Estimates, from a fitted model

Columns: ML-estimated volume per atom V₀ [Å³ per atom]; ML-estimated formation enthalpy per atom [eV per atom]
RbUMn5O11F 12.41, -2.42
Ag6ThN2O10 13.96, -0.77
Ce3BNp2Br2 26.5, -0.95
CsNbS6U (P21/c) 27.2, -1.35